# Properties predicted by machine learning (not first-principles results)

crystal; space group; case; method; remark; result
CoInTiSe3; #11; -; ML-r2SCAN; -; hole effective mass mp* 2.0 m_0
Y4Hf3O12; #2; Al dopant on a Hf site; ML-r²SCAN with HSE06 band edges; further charges may be stable; (0/-) charge transition level above the VBM 1.4 eV
elemental tantalum; #229; Mg at infinite dilution; ML-r2SCAN; -; dissolution energy from the elemental solute 1.2 eV
monolayer germanium selenide/molybdenum disilicide (110); -; -; ML-r²SCAN+rVV10 with HSE06 band edges; this method failed a lab check; Schottky barrier to the conduction band 0.8 eV
TmAu(110)/silver hexafluorotantalate (001); -; -; ML-r²SCAN+rVV10 with HSE06 band edges; "this method failed a lab check; 4f levels left out"; Schottky barrier to the conduction band 0.8 eV
junction between lanthanum gallate and strontium hafnate (substrate: GdScO3(001)); -; -; an ML model of a dielectric-dependent hybrid + SOC; this method failed a lab check; valence band lineup (LaGaO3 measured from SrHfO3) 0.5 eV
CrNbO5; P-1; -; ML-r²SCAN+U; without LO-TO splitting; highest phonon wavenumber at q = 0 (without LO–TO splitting) 969 1/cm
rock salt-type zirconium carbide (110) covered by gold(001); -; -; ML-r²SCAN+rVV10; this method failed a lab check; ideal work of separation 3.0 J/m2
VMn7C2(100) slab; #123; -; ML-r2SCAN; -; surface energy per unit area 1.8 J/m2
junction between silicon and Cd0.1875Mg0.8125S0.4375Se0.5625 (substrate: In0.9375Al0.0625P(001)); -; -; ML-HSE06 + SOC; this method failed a lab check; valence band lineup (Si measured from Cd0.1875Mg0.8125S0.4375Se0.5625) 1.7 eV
amorphous As60Si25Te15; -; -; ML-r2SCAN; a learned potential made the glass; ε(0) 14
Ca4Co3O3(BO3)3(GeO3); P63; -; ML-r²SCAN+U; -; formation enthalpy -2.5 eV per atom
junction between β-Al1.25In0.25Ga0.5O3 and β-In0.25Al0.75GaO3 (substrate: β-In0.25Ga1.75O3(010)); -; -; an ML model of a dielectric-dependent hybrid + SOC; this method failed a lab check; conduction band lineup (β-Al0.75In0.25GaO3 measured from β-Al1.25In0.25Ga0.5O3) -0.2 eV
Ti6SbMoC6; I4/mmm; (103) surface; ML-r2SCAN; -; work function φ 3.9 eV
Mg2AlVN4; I-4; -; ML-r²SCAN+rVV10; -; hole effective mass mp* 1.9 m_0
Ca-ended orthorhombic perovskite-type calcium stannate (010) covered by molybdenum(110); -; -; ML-r²SCAN+rVV10 with HSE06 band edges; -; Schottky barrier to the conduction band 0.1 eV